A fitted model's guesses (not calculations)

Formula, Theory, Remark, Ec − EF at the interface [eV]
film of P4/mbm Ta3B2(100) on Fddd Sc2S3(001), ML-r2SCAN+rVV10 with HSE06 band edges, this method failed a lab check, 0.19
film of Pm-3m VRh3(111) on P3121 CO2(10-11), ML-r2SCAN+rVV10 with HSE06 band edges, this method failed a lab check, 3.20
P-3m1 Co2AlSi2(01-11) on P-3m1 MgBe2N2(0001), ML-r2SCAN+rVV10 with HSE06 band edges, this method failed a lab check, 3.29
film of Fm-3m Au(111) on P-43m Cu3VSe4(100), ML-r2SCAN+rVV10 with HSE06 band edges, this method failed a lab check, 0.85
Fm-3m Pd(100) on Fm-3m PbS(100), ML-r2SCAN+rVV10 with HSE06 band edges, this method failed a lab check, 0.08
film of P6/mmm ZrB2(10-11) on Pnma MgB4(001), ML-r2SCAN+rVV10 with HSE06 band edges, this method failed a lab check, 0.86
"film of Pm-3m HoRh(110) on Fm-3m BaO(100), coincidence cell 2", ML-r2SCAN+rVV10 with HSE06 band edges, this method failed a lab check; 4f levels left out, 0.11
film of I41/amd WB(001) on Pm-3m SrHfO3(100), ML-r2SCAN+rVV10 with HSE06 band edges, this method failed a lab check, 2.43
film of Cmcm Fe3Al2Si4(001) on P21/c HfO2(11-1), ML-r2SCAN+rVV10 with HSE06 band edges, this method failed a lab check, 1.39
"film of Pmmn Cu3Al(100) on Fm-3m NaI(100), coincidence cell 2", ML-r2SCAN+rVV10 with HSE06 band edges, this method failed a lab check, 2.36
film of Pm-3m ZrRu(110) on F-43m ZnSe(110), ML-r2SCAN+rVV10 with HSE06 band edges, this method failed a lab check, 0.27
film of Fd-3m LaMg2(111) on I4/mmm Ba4As2O(001), ML-r2SCAN+rVV10 with HSE06 band edges, this method failed a lab check, -0.09